Formula & Space group & Case & Method & Remark & (0/−1) charge transition level above the VBM [eV] \\
\hline
ScBO3 & R-3c & Fe(Sc) & ML-r2SCAN with HSE06 band edges & further charges may be stable & 4.06 \\
MgTiIrAl & F-43m & Ni on Al's site & ML-HSE06 & further charges may be stable & 0.09 \\
Mg2PdO4 & Pbam & O vacancy & ML-r2SCAN with HSE06 band edges & further charges may be stable & 2.05 \\
TeSe & P1 & V(Te) & ML-HSE06 & further charges may be stable & 0.27 \\
NaLiSeO4 & I-4 & V(Se) & ML-r2SCAN with HSE06 band edges & further charges may be stable & 4.21 \\
CaLaCuS3 & Pnma & V(S) & ML-r2SCAN with HSE06 band edges & further charges may be stable & 2.06 \\
Hg2BeTe3 & Cmc2_1 & Cu(Be) & ML-DD-RSH-CAM & further charges may be stable & 0.18 \\
P2In2O5(InO3)2 & P2_1/c & Zr(In) & ML-r2SCAN with HSE06 band edges & further charges may be stable & 4.13 \\
Ba2SrWO6 & C2/m & Tb(W) & ML-r2SCAN with HSE06 band edges & further charges may be stable; 4f levels left out & 1.30 \\
Cu2CdGeTe2Se2 & C2 & N(Te) & ML-HSE06 & further charges may be stable & 0.04 \\
SrSiP2 & I-42d & F(P) & ML-HSE06 & further charges may be stable & 1.58 \\
Np2WO8 & Cm & Np(W) & ML-DD-RSH-CAM & further charges may be stable & 2.19 \\
CuAl2PS2 & I-4m2 & V(S) & ML-r2SCAN+rVV10 with HSE06 band edges & further charges may be stable & 1.29 \\
YF3 & Immm & F(i) & ML-DD-RSH-CAM & further charges may be stable & 4.09 \\
ordered Mg0.25Zn0.75O & Pmn2_1 & N(O) & ML-r2SCAN with HSE06 band edges & further charges may be stable & 1.98 \\
Ag3PoF7 & P4_2/mcm & Ag(F) & ML-r2SCAN with HSE06 band edges & further charges may be stable & 2.40 \\
CuBO2 & I-4 & V(O) & ML-r2SCAN with HSE06 band edges & further charges may be stable & 2.03 \\
Pb(OH)I & Pnma & N(O) & ML-r2SCAN with HSE06 band edges & further charges may be stable & 0.94 \\
Mg4P6N12S & I-43m & B(S) & ML-r2SCAN with HSE06 band edges & further charges may be stable & 2.73 \\
BaAgAs & P63/mmc & Ba vacancy & ML-r2SCAN with HSE06 band edges & further charges may be stable & 0.00 \\
Ge8Al10O5(BO3)12 & P-1 & O(i) & ML-HSE06 & further charges may be stable & 1.98 \\
Mg4Se3Te & P42/n & Se vacancy & ML-DD-RSH-CAM & further charges may be stable & 3.67 \\
GeS2 & P2_1/c & Al(Ge) & ML-HSE06 & further charges may be stable & 0.71 \\
LaAg2BiS4 & P2/m & S(Bi) & ML-DD-RSH-CAM & further charges may be stable & 0.17 \\